# Learned estimates of DFT results for materials that may not exist (not first-principles results)

K2(H3PO4)(TeO4) (space group Pc, no. 7)
functional: ML-r²SCAN
r²SCAN energy gap without spin-orbit interaction: 4.34 eV